Machine-learning estimates, not calculations

monoclinic HfO2, I_O-V_O pair carrying total charge +1 | surrogate r2SCAN | migration barrier 3.19 eV
4H-SiC (P63mc), Zn_C substitutional defect directly beside substitutional As on the Si site | ML-estimated HSE06 (remark: shallow levels aren't counted) | transition level above valence band (0/-1) 1.32 eV